crystal	symmetry	case	theory	remark	result
P-1 Fe3Al2Si3(001) on R-3m YOF(01-12), fit 2	-	-	ML-r²SCAN+rVV10 with HSE06 band edges	-	valence band offset (Fe₃Al₂Si₃ relative to YOF) 4.30 eV
Pd₁₃Te₃ (100) [Fd3̄m]/Cu₂ZnSiS₄ (010) [Pmn2₁] stack	-	-	ML-r²SCAN+rVV10 with HSE06 band edges	this method failed a lab check	Schottky barrier Φ_n 1.56 eV
orthorhombic SrCaMgAs₂	Cmc2₁, No. 36	-	ML-DFT-HSE06	-	estimated bandgap energy 1.62 eV
Ag5Mn2F12	C2/m	-	ML-DFT-HSE06	-	high-frequency dielectric constant 3.25
hexagonal Gd₁₀Fe₃Mo₃(101̄2) surface	P6₃/mcm, No. 193	-	ML-DFT-r2SCAN	-	WF 3.02 eV
Al₀.₈₁Hf₀.₀₈Zr₀.₀₆Y₀.₀₅O₁.₅₇ glass	-	-	ML-DFT-r2SCAN	a learned potential made the glass	dielectric constant κ (static) 10.8
BaSrGeO4	Cmcm	-	ML-DFT-r2SCAN	-	modulus of rigidity (G) 48.5 GPa
Ni3Si on c-BN(001)	-	-	ML-r²SCAN with HSE06 band edges	this method failed a lab check	Schottky barrier Φ_n 3.43 eV
CaTi₀.₅Sn₀.₅O₃–PbTiO₃ heterointerface grown on LSAT(001)	-	-	an ML model of a dielectric-dependent hybrid + SOC	this method failed a lab check	conduction band offset (PbTiO₃ relative to CaSn₀.₅Ti₀.₅O₃) -1.34 eV
GaAs/In0.125Al0.6875Ga0.1875P on GaSb(001)	-	-	ML-HSE06 + SOC	this method failed a lab check	conduction band offset (In₀.₁₂₅Al₀.₆₈₇₅Ga₀.₁₈₇₅P relative to GaAs) 0.35 eV
tetragonal Zr₄LaIr	I422, No. 97	-	ML-DFT-PBEsol	-	enthalpy of formation -0.30 eV per atom
rhombohedral Zn₈InH₃Ru₂O₁₅	R3̄c, No. 167	-	ML-DFT-r2SCAN	-	hole effective mass m_p* 5.4 mₑ
cubic LiScRhSb	F4̄3m, No. 216	-	ML-DFT-r2SCAN	-	modulus of rigidity (G) 60 GPa
Ga₀.₁₈₇₅In₀.₈₁₂₅As–CdTe₀.₁₂₅S₀.₈₇₅ heterointerface grown on GaSb(001)	-	-	ML-HSE06 + SOC	this method failed a lab check	valence band offset (In₀.₈₁₂₅Ga₀.₁₈₇₅As relative to CdS₀.₈₇₅Te₀.₁₂₅) 0.83 eV
amorphous B50Si32Mg18 oxide	-	-	ML-r²SCAN+rVV10	a learned potential made the glass	modulus of elasticity in tension 50.7 GPa
monoclinic La₃Hf₁₅SeN₉(001) surface	P2/m, No. 10	-	ML-DFT-r2SCAN	-	surface energy per unit area 1.08 J m⁻²
triclinic Te₈H₂₄C₃₅N₅	P1̄, No. 2	-	ML-DFT-HSE06	-	estimated bandgap energy 0.20 eV
As₂Te₃ (100) [C2/m] on a Cu₂SiSe₃ (010) [Cc] substrate	-	-	ML-r²SCAN+rVV10	this method failed a lab check	ideal work of separation (W_sep) 0.25 J m⁻²
monoclinic CsCrP₂Se₆S(010) surface	C2, No. 5	from the bulk band edges	ML-r²SCAN+rVV10	-	VBM depth below vacuum 5.64 eV
TaS₃ (102̄) [P2₁/m] on a KAuO₂ (010) [Pmmm] substrate	-	-	ML-r²SCAN+rVV10	this method failed a lab check	ideal work of separation (W_sep) 0.30 J m⁻²
cubic Co₂Zn₃Si	Fd3̄m, No. 227	-	ML-DFT-r2SCAN	without LO-TO splitting	highest optical phonon frequency at Γ 407 1/cm
orthorhombic BiSc₃(NdO₃)₄	Pna2₁, No. 33	-	ML-DFT-r2SCAN	without LO-TO splitting	highest optical phonon frequency at Γ 670 1/cm
MnHfSnO6	P42nm	-	ML-r²SCAN+U and HSE06	-	high-frequency dielectric constant 5.13
Mg₃Ge₂O₅(OH)₄ bilayer (space group No. 185)	-	-	ML-r²SCAN+rVV10	this method failed a lab check	work of adhesion (W_ad) 0.348 J m⁻²